Within ML-r2SCAN, GaHo3Mg [C2/c, #15] is found to have a permittivity at 633 nm (ε1) of -1.8.

Y3AlS2 [Immm] was studied in ML-r2SCAN, where its interband ε2 (1 eV) equals 22.4.

NiPd6Tl [P4/mmm, #123] was studied in ML-r2SCAN, where its size of the spin polarisation at Fermi level equals 36.4 %.

Within ML-r2SCAN, Ga2Si2Sm5 [Cmce, #64] is found to have an interband ε2 (0.5 eV) of 51.